Machine-learning estimates, not calculations

Within ML-estimated r2SCAN+rVV10, a film of Pt(100) on MnSb(10$\bar{1}$0) is found to have an interfacial work of separation of 3.43 J/m2. Within ML-estimated r2SCAN+rVV10, a film of MoB$_2$(10$\bar{1}$4) on Ca$_2$AsI(0001) (remark: this method failed a lab check: work of separation) is found to have an interfacial work of separation of 0.46 J/m2. Within ML-estimated r2SCAN+rVV10, a film of Ni$_3$C(11$\bar{2}$3) on VNi$_3$(001) is found to have an interfacial work of separation of 5.51 J/m2. Within ML-estimated r2SCAN+rVV10, a film of Sc$_5$Ge$_3$(10$\bar{1}$0) on CuAu$_3$(100) is found to have an interfacial work of separation of 3.32 J/m2. a film of NbSb$_2$(20$\bar{1}$) on Mo$_3$Te$_4$(10$\bar{1}$1) was studied in ML-estimated r2SCAN+rVV10, where its interfacial work of separation equals 0.69 J/m2. Within ML-estimated r2SCAN+rVV10, C2/m CuAl(001) on Pm-3m CsAu(110) (remark: this method failed a lab check: work of separation) is found to have an interfacial work of separation of 1.19 J/m2. a film of Sr$_2$Ru$_3$O$_{10}$(10$\bar{1}$) on Co$_2$MnGe(100) was studied in ML-estimated r2SCAN+rVV10, where its interfacial work of separation equals 3.82 J/m2. a film of Ge(100) on RuTe$_2$(100) was studied in ML-estimated r2SCAN+rVV10, where its interfacial work of separation equals 1.4 J/m2. a film of Hf(0001) on Ba$_2$OTe(001) was studied in ML-estimated r2SCAN+rVV10 (remark: this method failed a lab check: work of separation), where its interfacial work of separation equals 0.92 J/m2. a film of hexagonal Co(0001) on ScNiBi(110) was studied in ML-estimated r2SCAN+rVV10 (remark: this method failed a lab check: work of separation), where its interfacial work of separation equals 2.81 J/m2. Within ML-estimated r2SCAN+rVV10, a film of Lu$_2$WO$_6$(101) on Ba$_2$OTe(001) is found to have an interfacial work of separation of 0.95 J/m2. R-3m LiCoO2(10-14) on Pm-3m CsPbBr3(110) was studied in ML-estimated r2SCAN+rVV10, where its interfacial work of separation equals 0.42 J/m2. a film of InSe(0001) [P6$_3$/mmc] on ZnSiO$_3$(100) was studied in ML-estimated r2SCAN+rVV10, where its interfacial work of separation equals 0.45 J/m2. Within ML-estimated r2SCAN+rVV10, a film of NiSi(001) on CaZn$_2$P$_2$(0001) (remark: this method failed a lab check: work of separation) is found to have an interfacial work of separation of 1.5 J/m2. a film of Nb$_3$Pt(100) on LaNi$_2$(100) was studied in ML-estimated r2SCAN+rVV10, where its interfacial work of separation equals 4.04 J/m2. Within ML-estimated r2SCAN+rVV10, a film of SrO$_2$(001) on BaTe$_3$(001) is found to have an interfacial work of separation of 0.24 J/m2. a film of Cr$_3$C(010) on K$_2$Se(110) was studied in ML-estimated r2SCAN+rVV10 (remark: this method failed a lab check: work of separation), where its interfacial work of separation equals 1.22 J/m2. Within ML-estimated r2SCAN+rVV10, a film of TaIr$_3$(100) on Ir$_3$Ge$_7$(100) is found to have an interfacial work of separation of 4.28 J/m2. Within ML-estimated r2SCAN+rVV10, a film of Ti$_2$N(111) on Pd(100) is found to have an interfacial work of separation of 5.02 J/m2. Within ML-estimated r2SCAN+rVV10, a film of Ni$_3$C(11$\bar{2}$3) on Ti$_5$Si$_3$(10$\bar{1}$0) is found to have an interfacial work of separation of 5.13 J/m2. Within ML-estimated r2SCAN+rVV10, F-43m GaP(110) on Fm-3m K2SiF6(111) is found to have an interfacial work of separation of 0.19 J/m2. Within ML-estimated r2SCAN+rVV10, a film of WC(10$\bar{1}$0) on Ti$_2$GaN(0001) is found to have an interfacial work of separation of 6.48 J/m2. Within ML-estimated r2SCAN+rVV10, P4/mmm TiAl(110) on Fm-3m Ca(110) is found to have an interfacial work of separation of 1.43 J/m2. a film of AlAs(110) on SnSe(100) [Pnma] was studied in ML-estimated r2SCAN+rVV10, where its interfacial work of separation equals 0.31 J/m2.